the Ba$_{0.5}$Pb$_{0.5}$HfO$_{3}$/Ba$_{0.5}$Ca$_{0.5}$Zr$_{0.25}$Hf$_{0.75}$O$_{3}$ heterojunction (substrate: BaHf$_{0.25}$Ti$_{0.75}$O$_{3}$(001)) was studied in an ML model of a dielectric-dependent hybrid + SOC (remark: this method failed a lab check), where its conduction band offset of Ba$_{0.5}$Ca$_{0.5}$Zr$_{0.25}$Hf$_{0.75}$O$_{3}$ with respect to Ba$_{0.5}$Pb$_{0.5}$HfO$_{3}$ equals 0.94 eV.
the VRbP$_{2}$Se$_{6}$ bilayer was studied in ML-r2SCAN+rVV10 (remark: this method failed a lab check), where its interfacial work of separation equals 0.242 J/m2.